Machine-learning estimates, not calculations

Compound; Space group; Case; Functional; Remark; Result
bixbyite In₂O₃; -; V_In–Na_In center; ML-HSE; -; complex binding energy (> 0 is attractive) for EF at midgap 1.21 eV
4H-CSi; -; Oᵢ–Cl_Si center; ML-HSE; shallow levels aren't counted; (-/0) level relative to the valence band maximum 2.72 eV
alpha-Al2O3; R-3c; Y on Al's site next to Zr on Al's site; ML-predicted HSE; -; complex binding energy (> 0 is attractive) for Y_Al (q = 0) + Zr_Al (q = 0) -> (Y_Al–Zr_Al) (q = 0) 0.36 eV
tetragonal OSn; -; V_O–Fe_Sn center; ML-HSE; -; complex binding energy (> 0 is attractive) for EF at the CBM 0.16 eV